# Output of a DFT surrogate for known or invented materials (not simulated directly)

- Ti4Zn3Ni (Pmmm): ML-DFT-r2SCAN imaginary dielectric function ε_2 (interband only) at 1 eV 32
- orthorhombic ZrMgN₂ (Pna2₁), calculated at 300 K: ML-DFT-r2SCAN phonon frequency below which 90% of the heat is carried 180 cm-1
- orthorhombic Nb₂Ti₂SrS₈ (Pnma): ML-DFT-r2SCAN (remark: probably metallic, and in good metals electrons carry most of the heat) minimum lattice thermal conductivity 0.77 W/m·K
- monoclinic ScMgCsSe₃ (P2₁/m): ML-GW (G0W0 from r2SCAN) predicted SOC-corrected band gap 3.4 eV
- tetragonal TcCs₂Br₅F (I4mm): ML-DFT-r2SCAN zero-point energy (ZPE) 22 meV/atom
- triclinic NbCa₂PO₆ (P1̄): ML-r2SCAN+U second-order elastic constant C44 44 GPa
- monoclinic C₃₀F₃₀N₂O₁₆Tm₂ (Cm): ML-r2SCAN+rVV10 energy separation to the next conduction band 0.4 eV
- tetragonal GaMn₃Cr₂ (P4/mmm): ML-DFT-r2SCAN mean-field estimate of the ordering temperature 1672 K